Estimated by a model fitted to DFT

| crystal | space group | system | method | remark | result |
|---|---|---|---|---|---|
| bixbyite In$_2$O$_3$ | - | $\mathrm{F_{O}}$-$\mathrm{Mn_{i}}$ associate | ML-estimated HSE06 | - | association energy (> 0 is attractive) for ($\mathrm{F_{O}}$–$\mathrm{Mn_{i}}$) (q = +4) formed from $\mathrm{F_{O}}$ (q = +1) + $\mathrm{Mn_{i}}$ (q = +3) -1.07 eV |
| β-SiC | - | $\mathrm{Hf_{C}}$-$\mathrm{S_{C}}$ associate | ML-predicted HSE06 | shallow levels aren't counted | (4+/3+) CTL above the VBM 0.02 eV |
| m-HfO$_2$ | - | $\mathrm{Nb_{Hf}}$-$\mathrm{Zr_{Hf}}$ associate | ML-predicted HSE06 | - | association energy (> 0 is attractive) for ($\mathrm{Nb_{Hf}}$–$\mathrm{Zr_{Hf}}$) (q = 0) formed from $\mathrm{Nb_{Hf}}$ (q = 0) + $\mathrm{Zr_{Hf}}$ (q = 0) 0 eV |
| 2H-WS2 | P63/mmc | C on S's site next to Ti on W's site | surrogate HSE06 | - | association energy (> 0 is attractive) for ($\mathrm{C_{S}}$–$\mathrm{Ti_{W}}$) (q = -2) formed from $\mathrm{C_{S}}$ (q = -1) + $\mathrm{Ti_{W}}$ (q = -1) -0.17 eV |
| monoclinic ZrO$_2$ | - | $\mathrm{N_{i}}$-$\mathrm{Ni_{i}}$ associate | ML-estimated HSE06 | - | association energy (> 0 is attractive) for ($\mathrm{N_{i}}$–$\mathrm{Ni_{i}}$) (q = +2) formed from $\mathrm{N_{i}}$ (q = +1) + $\mathrm{Ni_{i}}$ (q = +1) 0.37 eV |
| θ-Al$_2$O$_3$ | C2/m | interstitial F ($\mathrm{F_{i}}$) diffusion, +1 charge state | ML-HSE06 | - | migration barrier 1.9 eV |
| diamond cubic Si | Fd$\bar{3}$m | $\mathrm{Al_{Si}}$-$\mathrm{v_{Si}}$ associate | ML-estimated HSE06 | - | association energy (> 0 is attractive) for neutral defects 1.76 eV |
| β-Si$_3$N$_4$ | P6$_3$/m | $\mathrm{Ta_{Si}}$-$\mathrm{v_{N}}$ associate | ML-predicted HSE06 | shallow levels aren't counted | (2−/3−) CTL above the VBM 5.39 eV |
| HfZrO4 | Pc | Y on Zr's site next to interstitial Be, an ordered alloy | ML-HSE06 | - | association energy (> 0 is attractive) for neutral defects 3.64 eV |
| rutile TiO$_2$ | P4$_2$/mnm | $\mathrm{Al_{Ti}}$-$\mathrm{Si_{Ti}}$ associate | ML-HSE06 | shallow levels aren't counted | (1+/1−) CTL above the VBM 0.48 eV |
| β-Ga$_2$O$_3$ | - | $\mathrm{Ba_{Ga}}$-$\mathrm{Y_{Ga}}$ associate | surrogate HSE06 | shallow levels aren't counted | acceptor ionization energy (0/1−) 1.29 eV |
| wurtzite GaN | - | $\mathrm{S_{N}}$-$\mathrm{Ni_{i}}$ associate | ML-estimated HSE06 | shallow levels aren't counted | (3+/2+) CTL below the CBM 2.97 eV |
| zinc-blende GaAs | - | $\mathrm{Si_{As}}$-$\mathrm{Ti_{Ga}}$ associate | ML-predicted HSE06 | shallow levels aren't counted | acceptor ionization energy (0/1−) 1.15 eV |
| periclase (MgO) | - | $\mathrm{As_{Mg}}$-$\mathrm{Ni_{i}}$ associate | ML-HSE06 | shallow levels aren't counted | (1+/0) CTL above the VBM 4.58 eV |